Machine-learning estimates, not calculations

Crystal & Method & Remark & Interfacial work of separation [J m-2] \\
\hline
hexagonal Sr(0001)/rhombohedral Sb$_2$Te$_3$(0001) junction & estimated r2SCAN+rVV10 & this method failed a lab check: work of separation & 1.49 \\
I4/mmm VNi3(101) on P63/mmc BaAgSb(11-20) & estimated r2SCAN+rVV10 & this method failed a lab check: work of separation & 2.5 \\
I41md NbP(101) on R-3m NaRhO2(10-14) & estimated r2SCAN+rVV10 & this method failed a lab check: work of separation & 2.04 \\
orthorhombic Pd$_3$S(001)/α2-Ti$_3$Al(20-21) junction & estimated r2SCAN+rVV10 & - & 3.84 \\
cubic CsH(100)/monoclinic ZrO$_2$(110) junction & estimated r2SCAN+rVV10 & - & 0.93 \\
P63/mmc Be(10-11) on I-42d CuGaSe2(110) & estimated r2SCAN+rVV10 & this method failed a lab check: work of separation & 1.13 \\
P-6m2 WC(10-10) on Im-3m Li(110) & estimated r2SCAN+rVV10 & - & 2.81 \\
cubic VN(100)/pyrochlore Bi$_2$Ru$_2$O$_7$(100) junction & estimated r2SCAN+rVV10 & - & 1.44 \\
cubic YPt$_3$(110)/fcc Pd(100) junction & estimated r2SCAN+rVV10 & - & 3.88 \\
L12 VIr$_3$(100)/rock-salt LiF(100) junction & estimated r2SCAN+rVV10 & this method failed a lab check: work of separation & 1.11 \\
Pm-3n V3Sb(111) on P4/mmm MnIr(110) & estimated r2SCAN+rVV10 & - & 4.43 \\
hexagonal PtSn(10-10)/rhombohedral Ni$_3$C(10-14) junction & estimated r2SCAN+rVV10 & - & 3.09 \\
cubic Ir(110)/orthorhombic V$_6$Si$_5$(011) junction & estimated r2SCAN+rVV10 & - & 5.49 \\
cubic CoCr$_2$O$_4$(110)/cubic CdS(110) junction & estimated r2SCAN+rVV10 & - & 1.17 \\
wurtzite-structured GaN(10−10)–Ni(111) interface & estimated r2SCAN+rVV10 & this method failed its lab check & 2.55 \\
hexagonal HfB$_2$(0001)/hexagonal Ti(10-11) junction & estimated r2SCAN+rVV10 & - & 6.98 \\